Machine-learning estimates for known or invented materials (not simulated directly)

ML-r2SCAN run on CuBO2 (space group I-4, No. 82) finished: electronic permittivity by r2SCAN = 4.55
ML-r2SCAN run on sodium thulium selenide NaTmSe2 (space group R-3m, No. 166) finished: electronic permittivity = 5.40
ML-r²SCAN+rVV10 run on CuPd(110)/Al-ended Ti2AlN(0001) (211 MAX type) stack (remark: this method failed a lab check) finished: work of separation = 3.97 J/m²
ML-PBEsol run on sodium lead hafnium sulfide Na2Pb3HfS6 (space group C2/m, No. 12) finished: bulk modulus = 51.7 GPa
ML-r2SCAN run on Ir2PdSn4 intermetallic (space group R-3m, No. 166) finished: plasma frequency = 5.53 eV
ML-PBEsol run on Si3C (space group P-4m2), (112) surface finished: work function = 4.78 eV
ML-r2SCAN run on NiCoPt6 intermetallic (space group P4/mmm, No. 123), neutral Co vacancy, Co-rich finished: formation energy = 1.09 eV
ML-HSE06 run on Rb2WO4 (space group C2/m), Y on Rb's site (remark: further charges may be stable) finished: transition level above valence band (+1/0) = 5.22 eV
ML-r²SCAN+rVV10 with HSE06 band edges run on film of ZrO2(100) [Pca2_1] on ThS2(100) [Pnma] finished: valence offset (film less substrate) = -2.40 eV
ML-r²SCAN+rVV10 run on amorphous Ge23In15Sb8Se54 (remark: a learned potential made the glass) finished: density = 5.16 g/cm³
ML-r²SCAN+rVV10 run on film of CuScO2(10-10) [P6_3/mmc] on AlGaN2(010) [Pmc2_1] [wurtzite (10-10)] (remark: this method failed a lab check) finished: work of separation = 1.33 J/m²
ML-r²SCAN+rVV10 with HSE06 band edges run on film of GaS(0001) [P6_3/mmc] on K2S3(110) [Cmc2_1], coincidence cell 2 finished: valence offset (film less substrate) = -1.24 eV
ML-HSE06 run on calcium copper germanide CaCu6Ge2 (space group P4/mmm, No. 123) finished: estimated band gap = 0.00 eV
ML-r²SCAN+rVV10 run on amorphous Hf55Mg25Zr20 oxide (remark: a learned potential made the glass) finished: formation energy = -3.57 eV/atom
ML-r²SCAN+rVV10 run on CoAl(110)/TiN(110) (rock salt type) stack (remark: this method failed a lab check) finished: work of separation = 3.15 J/m²
ML-HSE06 run on CaMoO4 (space group I41/a), F on O's site (remark: further charges may be stable) finished: transition level above valence band (+1/0) = 3.53 eV
ML-r²SCAN+rVV10 run on ZnBe2Se3 (space group Cmc21), (110) surface finished: ionization energy = 6.29 eV
ML-r²SCAN+rVV10 run on K(110)/HfSi(111) (FeB type) stack (remark: this method failed a lab check) finished: work of separation = 0.92 J/m²
ML-r²SCAN with HSE06 band edges run on PtSi3As2 (space group P1, No. 1), O dopant on an As site (remark: further charges may be stable) finished: transition level above valence band (0/-1) = 0.62 eV
an ML model of a learned potential run on Ga-La-Al-O-N glass (cation ratio Ga:La:Al = 43:32:25, N/(N+O) = 0.14) finished: density = 4.78 g/cm³
ML-DD-RSH-CAM run on Zn3SeS2 (space group F222, No. 22), Br dopant on a Se site (remark: further charges may be stable) finished: transition level above valence band (+1/0) = 3.47 eV
ML-r²SCAN+rVV10 run on barium scandium oxide Ba7ScO8 (space group Fm-3m, No. 225) finished: estimated band gap = 0.00 eV
ML-HSE06 run on Sc3GaAs6O15 (space group R3, No. 146) finished: electronic permittivity = 3.39
ML-r²SCAN+rVV10 run on Pb(001)/Pt2Si(101) (ThH2 type) stack (remark: this method failed a lab check) finished: work of separation = 1.69 J/m²
ML-r2SCAN run on Nd2SnS5 (space group Pbam) finished: static dielectric constant = 21.6
ML-r2SCAN run on Be4Al2Pd2Se8S (space group R3m, No. 160), neutral Be vacancy, Be-rich finished: formation energy = 2.55 eV
ML-HSE06 run on silver metagermanate (Ag2GeO3) (space group P2_12_12_1, No. 19), (011) face, from the bulk band edges finished: ionization energy = 6.16 eV
ML-r2SCAN run on BaNbO2N (space group C2/c, No. 15) finished: formation energy = -2.49 eV/atom
ML-r²SCAN+rVV10 with HSE06 band edges run on film of GaAs(110) [F-43m] on ZnSiAs2(101) [I-42d] finished: valence offset (film less substrate) = -0.04 eV
ML-r2SCAN run on Y-Si-Al-O-N glass (cation ratio Y:Si:Al = 55:34:11, N/(N+O) = 0.07) (remark: a learned potential made the glass) finished: estimated gap with tail states = 4.00 eV
ML-r²SCAN+rVV10 run on SnAs2O5 (space group P1, No. 1) finished: mean electron effective mass = 1.07 m_e
ML-r2SCAN run on GaTiOx glass (Ga:Ti = 88:12) (remark: a learned potential made the glass) finished: static dielectric constant = 12.4